Surrogate-model predictions

ML-estimated HSE06 predicts that vacancy-mediated Nb diffusion on the Ga sublattice in zinc-blende GaSb (2- charge state) has a migration barrier of 1.89 eV.

ML-predicted HSE06 gives diffusion of interstitial Br in zinc-blende ZnTe (1- charge state) a migration barrier of 0.97 eV.

surrogate r²SCAN gives vacancy-mediated Ga diffusion on the Si sublattice in fluorite-type NiSi<sub>2</sub> a migration barrier of 1.74 eV.

ML-r²SCAN predicts that C migration by the vacancy mechanism in ZnSe [F-43m] (zinc-blende, on Se's site, paired with a vacancy of Se, charge -2) has a migration barrier of 2.28 eV.

ML-r²SCAN gives diffusion of interstitial Fe in anatase TiO<sub>2</sub> (neutral charge state) a migration barrier of 0.73 eV.

ML-predicted r²SCAN predicts that diffusion of interstitial Te in rutile GeO<sub>2</sub> (neutral charge state) has a migration barrier of 0.9 eV.

ML-estimated r²SCAN predicts that diffusion of interstitial Pt in hexagonal BN (1+ charge state) has a migration barrier of 0.39 eV.

estimated r²SCAN predicts that diffusion of interstitial P in bixbyite Y<sub>2</sub>O<sub>3</sub> (1+ charge state) has a migration barrier of 1.47 eV.

ML-predicted HSE06 predicts that vacancy-mediated As diffusion on the Be sublattice in wurtzite BeO (1+ charge state) has a migration barrier of 2.62 eV.

ML-predicted HSE06 gives diffusion of interstitial Re in bixbyite In<sub>2</sub>O<sub>3</sub> (5+ charge state) a migration barrier of 1.71 eV.

ML-HSE06 predicts that diffusion of interstitial W in rhombohedral YOF (neutral charge state) has a migration barrier of 1.78 eV.

ML-HSE06 gives vacancy-mediated P diffusion on the O sublattice in zircon-type HfSiO<sub>4</sub> (1- charge state) a migration barrier of 4.26 eV.

estimated r²SCAN predicts that diffusion of interstitial Ru in polar orthorhombic HfO<sub>2</sub> (4+ charge state) has a migration barrier of 3.21 eV.

ML-r²SCAN gives vacancy-mediated Sc diffusion on the Ca sublattice in fluorite-type CaF<sub>2</sub> (1- charge state) a migration barrier of 2.2 eV.

estimated HSE06 gives diffusion of interstitial Cd in diamond-cubic Ge (neutral charge state) a migration barrier of 0.89 eV.

ML-r²SCAN gives diffusion of interstitial N in rutile SnO<sub>2</sub> (3- charge state) a migration barrier of 1.56 eV.

ML-estimated r²SCAN predicts that vacancy-mediated Ge diffusion on the Si sublattice in orthorhombic NiSi has a migration barrier of 1.61 eV.

ML-predicted r²SCAN predicts that diffusion of interstitial Hf in β-Si<sub>3</sub>N<sub>4</sub> (4+ charge state) has a migration barrier of 0.78 eV.

ML-predicted r²SCAN gives diffusion of interstitial Ni in bulk 2H-WSe<sub>2</sub> (2+ charge state) a migration barrier of 1.14 eV.

ML-predicted r²SCAN gives vacancy-mediated Nb diffusion on the Si sublattice in 3C-SiC (neutral charge state) a migration barrier of 5.08 eV.

estimated r²SCAN gives diffusion of interstitial Mo in zinc-blende GaP (2+ charge state) a migration barrier of 1.15 eV.

estimated r²SCAN gives diffusion of interstitial Al in diamond-cubic Si (1- charge state) a migration barrier of 1.03 eV.

ML-r²SCAN gives vacancy-mediated Al diffusion on the Zr sublattice in monoclinic ZrO<sub>2</sub> (5- charge state) a migration barrier of 2.31 eV.

estimated r²SCAN gives diffusion of interstitial Cu in θ-Al<sub>2</sub>O<sub>3</sub> (neutral charge state) a migration barrier of 0.1 eV.